Estimated by a model fitted to DFT

According to surrogate HSE06, a Te-vacancy complex (V_Ge–Te_Ge) in Ge (germanium) has an E_bind (Fermi energy at the valence band edge, positive means attraction) of 1.58 eV.
According to surrogate HSE06, the vacancy-Zr pair (V_N–Zr_B) in cubic boron nitride has an E_bind (Zr_B^{+} + V_N^{+} ⇌ (Zr_B–V_N)^{2+}, positive means attraction) of 1.42 eV.
According to ML-HSE06, Al on Zr's site next to Cu on Zr's site in monoclinic ZrO2 (P21/c) has an E_bind (neutral defects, positive means attraction) of 1.32 eV.
According to surrogate HSE06, the vacancy-I pair (V_O–I_O) in baddeleyite-type hafnium dioxide has an E_bind (I_O^{+} + V_O^{+} ⇌ (I_O–V_O)^{2+}, positive means attraction) of 0.93 eV.
At the ML-predicted HSE06 level, the In-Hf pair (In_Al–Hf_Al) in AlN (aluminium nitride) shows an E_bind (Fermi energy at mid-gap, positive means attraction) of -0.02 eV.
At the estimated HSE06 level, the O-Mn pair (O_i–Mn_i) in zinc blende Si0.5Ge0.5 (an ordered alloy) shows an E_bind (Mn_i^{0} + O_i^{0} ⇌ (Mn_i–O_i)^{0}, positive means attraction) of 0.48 eV.
At the ML-estimated HSE06 level, the Sb-B pair (Sb_Si–B_C) in 4H-carborundum shows an E_bind (B_C^{-} + Sb_Si^{+} ⇌ (B_C–Sb_Si)^{0}, positive means attraction) of 1.02 eV.
At the estimated HSE06 level, the P-Hf pair (P_N–Hf_Ga) in GaN (gallium(III) nitride) shows an E_bind (Hf_Ga^{+} + P_N^{0} ⇌ (Hf_Ga–P_N)^{+}, positive means attraction) of -0.22 eV.